Surrogate-model predictions

palladium(111)–indium oxide (0001) (corundum structure) interface by ML-predicted r²SCAN+rVV10 (remark: this method failed a lab check: a work of adhesion's change between two substrates) -> interfacial work of separation 1.44 J m-2
lanthanum yttrium oxide (100) (Pnma)/silicon diselenide (110) (Ibam) by ML-predicted r²SCAN+rVV10 -> interfacial work of separation 0.32 J m-2